Machine-learning estimates, not calculations

Calculations on Cmce Ga(111) on P-3m1 TiS2(0001) with ML-r²SCAN+rVV10 (remark: this method failed a lab check: work of separation) yield a work of separation of 0.95 J/m².
With ML-r²SCAN+rVV10, we obtain for R-3c Al2O3(01-12) on Fm-3m SrF2(111) a work of separation of 1.4 J/m².
Calculations on CuPd(110) on a corundum-type In2O3(11−20) substrate with ML-r²SCAN+rVV10 (remark: this method failed a lab check: a work of adhesion's change between two substrates) yield a work of separation of 1.51 J/m².
Calculations on TiW(111) [bcc (111)] on a CoGa3(111) substrate with ML-r²SCAN+rVV10 yield a work of separation of 4.09 J/m².
With ML-r²SCAN+rVV10, we obtain for β-W(110) on a CuInSe2(110) substrate (remark: this method failed a lab check: work of separation) a work of separation of 2.74 J/m².
With ML-r²SCAN+rVV10, we obtain for BaMg2Sb2(0001) on a cubic CdS(111)B substrate a work of separation of 1.04 J/m².
Calculations on LaNi2(100) on a HfSe3(001) substrate with ML-r²SCAN+rVV10 (remark: this method failed a lab check: work of separation) yield a work of separation of 1.71 J/m².
Calculations on IrO2(101) on a Ta(100) substrate with ML-r²SCAN+rVV10 yield a work of separation of 5.38 J/m².
With ML-r²SCAN+rVV10, we obtain for Ca2Nb2O7(110) on a SrZrN2(10-14) substrate a work of separation of 1.33 J/m².
With ML-r²SCAN+rVV10, we obtain for Sb2S3(100) on a Ba3V2O8(01-12) substrate a work of separation of 0.46 J/m².
Calculations on YCuS2(100) on a CaGeN2(001) substrate with ML-r²SCAN+rVV10 yield a work of separation of 1.21 J/m².
With ML-r²SCAN+rVV10, we obtain for Im-3m W(110) on P4/nmm ThOSe(001) (remark: this method failed a lab check: work of separation) a work of separation of 1.51 J/m².
With ML-r²SCAN+rVV10, we obtain for Fm-3m Co2MnSn(100) on Cmcm ZrSi2(010) a work of separation of 4.4 J/m².
Calculations on Ag(110) on a NbIr(101) substrate with ML-r²SCAN+rVV10 yield a work of separation of 2.44 J/m².
Calculations on In(101) on a Nb5Te4(110) substrate with ML-r²SCAN+rVV10 yield a work of separation of 0.76 J/m².
With ML-r²SCAN+rVV10, we obtain for Re(10-11) on a MoN(11-20) substrate a work of separation of 5.01 J/m².